In place of calculations or measurements, all entries below give a machine-learned model's estimate of what the named method would yield. Some random noise has been added.

Note on the vacancy–Li complex (V_Be–Li_i) in wurtzite beryllium oxide: complex binding energy for neutral pair from neutral constituents (positive means attraction) with estimated HSE is about 9.1 eV.
We consider the complex formed by a Re dopant on a Hf site and a Bi dopant on an O site (ReHf–BiO) in m-HfO2, for which the estimated HSE pairing energy (neutral pair from neutral constituents, positive = bound) is 2.2 eV.
With exchange and correlation described by estimated HSE, the complex binding energy for neutral pair from neutral constituents (energy released on pairing) for a Hf_i-N_i pair in monoclinic hafnia (P2_1/c) is 4.39 eV.
Based on estimated HSE, the binding energy (positive if they attract) (between neutral defects) for molybdenum at an interstitial site next to boron at an interstitial site in antiferrodistortive strontium titanium oxide is estimated at -0.23 eV.
The table lists the estimated HSE binding energy for neutral pair from neutral constituents (isolated defects minus complex) for the B–Al complex (B_Ga–Al_Ga) in wurtzite GaN (P6_3mc, no. 186) as about 0.9 eV.
With exchange and correlation described by estimated HSE, the binding energy (positive if they attract) (between neutral defects) for C on O's site next to C on Zn's site in wurtzite ZnO (P63mc) is 4.1 eV.
The estimated HSE value of the pair binding energy for neutral pair from neutral constituents (energy cost of separating the pair) for a complex of fluorine in an interstitial position and a missing gallium atom in zinc-blende GaSb is 0.85 eV.
In the estimated HSE description of the N-S pair (N(i)–S(P)) in GaP, the association energy (energy cost of separating the pair) for neutral defects is about 1.33 eV.
